# A fitted model's guesses for possibly hypothetical materials (not simulated directly)

compound & space group & method & absorption of a small sphere in water (700 to 1350 nm) [μm²/μm³] \\
\hline
Pt$_{3}$Pd$_{3}$Zr$_{8}$La$_{4}$ & Cmmm & ML-r²SCAN+rVV10 & 4.49 \\
PdZrP & Pnma & ML-r2SCAN meta-GGA & 4.57 \\
GaRh$_{2}$Ti$_{9}$ & P4/mmm & ML-r2SCAN meta-GGA & 3.79 \\
Mo$_{3}$Mn$_{2}$Ta$_{2}$ & R$\bar{3}$m & ML-r2SCAN meta-GGA & 3.40 \\